Compound, Functional, Remark, "Effective gate work function φm,eff [eV]"
In3W on amorphous HfO2, ML-r²SCAN, a learned potential made the glass; this method failed a lab check, 4.01
"crystalline Pt3Tc deposited on Al2O3, interfacial oxygen 7 nm⁻²", ML-r²SCAN, a learned potential made the glass; this method failed a lab check, 6.46
crystalline TiVC2 deposited on ZrO2, ML-r²SCAN, a learned potential made the glass; this method failed a lab check, 4.24
Nb3Ni deposited on ZrO2, ML-r²SCAN, a learned potential made the glass; this method failed a lab check, 3.95
Fe3Cd on amorphous ZrO2, ML-r²SCAN, a learned potential made the glass; this method failed a lab check, 3.97
Ni3Al deposited on HfO2, ML-r²SCAN, a learned potential made the glass; this method failed a lab check, 4.09
"largely disordered PbNb deposited on ZrO2, interfacial oxygen 2 nm⁻²", ML-r²SCAN, a learned potential made the glass; this method failed a lab check, 3.95
ZrNi3 deposited on ZrO2, ML-r²SCAN, a learned potential made the glass; this method failed a lab check, 4.00
crystalline Zr3TiN4 deposited on SiO2, ML-r²SCAN, a learned potential made the glass; this method failed a lab check, 3.20
CoCu deposited on ZrO2, ML-r²SCAN, a learned potential made the glass; this method failed a lab check, 4.16
Al3Co deposited on SiO2, ML-r²SCAN, a learned potential made the glass; this method failed a lab check, 4.03
largely disordered Ta3Ba deposited on SiO2, ML-r²SCAN, a learned potential made the glass; this method failed a lab check, 2.85
Mg3Ta deposited on HfO2, ML-r²SCAN, a learned potential made the glass; this method failed a lab check, 3.28
CaTl deposited on SiO2, ML-r²SCAN, a learned potential made the glass; this method failed a lab check, 3.11
PtRe deposited on ZrO2, ML-r²SCAN, a learned potential made the glass; this method failed a lab check, 4.63
AuCo deposited on SiO2, ML-r²SCAN, a learned potential made the glass; this method failed a lab check, 4.63
"crystalline Ti3AlN4 deposited on Al2O3, interfacial oxygen 7 nm⁻²", ML-r²SCAN, a learned potential made the glass; this method failed a lab check, 5.77
"Pt3Ta deposited on Al2O3, interfacial oxygen 4.5 nm⁻²", ML-r²SCAN, a learned potential made the glass; this method failed a lab check, 5.47
GaCo on amorphous Al2O3, ML-r²SCAN, a learned potential made the glass; this method failed a lab check, 4.02
Ba3Fe deposited on Al2O3, ML-r²SCAN, a learned potential made the glass; this method failed a lab check, 3.27
"Au3Ba deposited on ZrO2, interfacial oxygen 2 nm⁻²", ML-r²SCAN, a learned potential made the glass; this method failed a lab check, 4.06
Cd3Al deposited on SiO2, ML-r²SCAN, a learned potential made the glass; this method failed a lab check, 3.85
Os3Ni on amorphous ZrO2, ML-r²SCAN, a learned potential made the glass; this method failed a lab check, 4.49
Pb3Nb deposited on Al2O3, ML-r²SCAN, a learned potential made the glass; this method failed a lab check, 4.14